Compound	Theory	Ec − EF at the interface [eV]
Rh(001)/Sr-terminated SrSnO₃(010) stack	ML-r2SCAN+rVV10 with HSE06 band edges	0.63
Zn(0001) on BaWO4(101) (scheelite structure)	ML-r2SCAN+rVV10 with HSE06 band edges	2.54
Ce(111)/LiCl(001) stack	ML-r2SCAN+rVV10 with HSE06 band edges	2.48
AgMg(110)/Li₂CO₃(001) stack	ML-r2SCAN+rVV10 with HSE06 band edges	2.59
Hf(0001)/Sr-terminated SrHfO₃(101) stack	ML-r2SCAN+rVV10 with HSE06 band edges	1.30
Ta(110) on Sr-ended SrSnO3(010) (orthorhombic perovskite structure)	ML-r2SCAN+rVV10 with HSE06 band edges	-0.26
Ga(010) on Nb2O5(110) (B-type pentoxide structure)	ML-r2SCAN+rVV10 with HSE06 band edges	0.74
Tl(0001)/BiOCl(001) stack	ML-r2SCAN+rVV10 with HSE06 band edges	-0.22
Cd(0001)/β-silicon nitride-type Si₃N₄(101̄0) stack	ML-r2SCAN+rVV10 with HSE06 band edges	3.47
Ag(001)/corundum-type Ga₂O₃(112̄0) stack	ML-r2SCAN+rVV10 with HSE06 band edges	0.55
Al₃Sc(111)/Hf-terminated SrHfO₃(101) stack	ML-r2SCAN+rVV10 with HSE06 band edges	2.01
Au(111) on Y2O3(110) (bixbyite structure)	ML-r2SCAN+rVV10 with HSE06 band edges	3.31
RuAl(110)/YVO₄(110) stack	ML-r2SCAN+rVV10 with HSE06 band edges	0.40
CuAu(101) on CaCO3(10−14) (calcite structure)	ML-r2SCAN+rVV10 with HSE06 band edges	4.04
Cu₃Au(111)/corundum-type Al₂O₃(0001) stack	ML-r2SCAN+rVV10 with HSE06 band edges	5.33
Al₃Sc(111)/La₂SiO₅(100) stack	ML-r2SCAN+rVV10 with HSE06 band edges	2.09
Ag(111)/SrMoO₄(112) stack	ML-r2SCAN+rVV10 with HSE06 band edges	1.14
Al(111)/NaTaO₃(001) stack	ML-r2SCAN+rVV10 with HSE06 band edges	-0.05
NiAl(110)/CeO₂(110) stack	ML-r2SCAN+rVV10 with HSE06 band edges	0.72
Ir(111) on SiC(10−10) (4H structure)	ML-r2SCAN+rVV10 with HSE06 band edges	1.94
Ta(110) on Li2SiO3(100) (lithium metasilicate structure)	ML-r2SCAN+rVV10 with HSE06 band edges	2.06
Mo(110) on CaO(110) (rock salt structure)	ML-r2SCAN+rVV10 with HSE06 band edges	1.54
RuAl(110)/MgSiN₂(010) stack	ML-r2SCAN+rVV10 with HSE06 band edges	2.93
Al(111) on Sr-ended SrHfO3(101) (orthorhombic perovskite structure)	ML-r2SCAN+rVV10 with HSE06 band edges	1.46
Mo(110)/corundum-type In₂O₃(011̄2) stack	ML-r2SCAN+rVV10 with HSE06 band edges	-0.64
Ni(111)/ZnF₂(110) stack	ML-r2SCAN+rVV10 with HSE06 band edges	1.69
Al3Sc(111) on BaWO4(001) (scheelite structure)	ML-r2SCAN+rVV10 with HSE06 band edges	1.44
Ni(111)/YAlO₃(010) stack	ML-r2SCAN+rVV10 with HSE06 band edges	4.12
Ir(111)/NaTaO₃(120) stack	ML-r2SCAN+rVV10 with HSE06 band edges	0.86
CoAl(110)/SrMoO₄(112) stack	ML-r2SCAN+rVV10 with HSE06 band edges	0.90
In(101)/LiAlO₂(100) stack	ML-r2SCAN+rVV10 with HSE06 band edges	2.12
Nb(110)/YPO₄(100) stack	ML-r2SCAN+rVV10 with HSE06 band edges	3.07